Surrogate-model predictions

HfZrO4 in Pc, No. 7, K–Y defect pair (K_{Zr}–Y_{Zr}), an ordered alloy
functional: surrogate HSE06
remark: shallow levels aren't counted
(−2/−1) double acceptor level above the valence band: 1.2 eV

4H-SiC, Al–Zn defect pair (Al_{Si}–Zn_{Si})
functional: ML-HSE06
remark: shallow levels aren't counted
(−1/0) acceptor level above the valence band: 0.36 eV

baddeleyite-type HfO2, Ba–Fe defect pair (Ba_{Hf}–Fe_{Hf})
functional: surrogate HSE06
remark: shallow levels aren't counted
(−1/0) acceptor level above the valence band: 1.1 eV

zircon-type ZrSiO4, P–Te defect pair (P_{Zr}–Te_{O})
functional: estimated HSE06
remark: shallow levels aren't counted
(−1/+1) transition level above the valence band: 4.59 eV

hexagonal BN, Br–vacancy defect pair (Br_{N}–V_{B})
functional: surrogate HSE06
remark: shallow levels aren't counted
(+1/+2) double donor level above the valence band: 0.06 eV

beta-Si3N4, La–P defect pair (La_{Si}–P_{Si})
functional: ML-estimated HSE06
remark: shallow levels aren't counted
(−4/−2) transition level above the valence band: 5.49 eV

monoclinic ZrO2 in P21/c, Mg on Zr's site next to Nb on Zr's site
functional: estimated HSE06
remark: shallow levels aren't counted
(−1/+1) transition level above the valence band: 1.17 eV

zircon-type HfSiO4, Ta–Hf defect pair (Ta_{Si}–Hf_{i})
functional: estimated HSE06
remark: shallow levels aren't counted
(+4/+5) transition level above the valence band: 3.26 eV

rutile SnO2, Na–Ti defect pair (Na_{Sn}–Ti_{Sn})
functional: ML-estimated HSE06
remark: shallow levels aren't counted
(−1/0) acceptor level above the valence band: 0.89 eV

2H-MoS2 in P63/mmc, Al on Mo's site next to a vacancy of Mo
functional: ML-estimated HSE06
remark: shallow levels aren't counted
(−3/−2) triple acceptor level above the valence band: 0.83 eV

AlAs, Mo–Sr defect pair (Mo_{Al}–Sr_{Al})
functional: ML-HSE06
remark: shallow levels aren't counted
(0/+1) donor level above the valence band: 0.62 eV

diamond cubic Si in Fd-3m, Zr on Si's site next to interstitial vanadium (V, which isn't a vacancy)
functional: ML-predicted HSE06
remark: shallow levels aren't counted
(0/+1) donor level above the valence band: 1.02 eV